Approximate values from a learned model (not simulated directly).

According to ML-r2SCAN meta-GGA, orthorhombic La2Sr3Pd in Fmmm has a plasma frequency of 1.87 eV.

According to ML-r2SCAN meta-GGA, trigonal Fe8Co9Pd3Rh4 in P-3m1 has a plasma frequency of 5.12 eV.

According to ML-r2SCAN meta-GGA, rhombohedral Sr2CaSc3Pt6 in R-3m has a plasma frequency of 3.86 eV.

According to ML-r2SCAN meta-GGA, orthorhombic Ni2PtSi in C2221 has a plasma frequency of 2.74 eV.